Machine-learning estimates, not calculations

| crystal | case | theory | migration barrier [eV] |
|---|---|---|---|
| zinc-blende ZnS | migration of the antimony interstitial, q = 0 | ML-predicted HSE06 | 0.7 |
| WC-type TaN | barium–vacancy pair moving on the tantalum sublattice | ML-r2SCAN | 4.14 |
| rhombohedral YOF | migration of the iodine interstitial, q = -1 | estimated r2SCAN | 1.23 |
| 3C-SiC | migration of the phosphorus interstitial, q = -1 | estimated r2SCAN | 1.7 |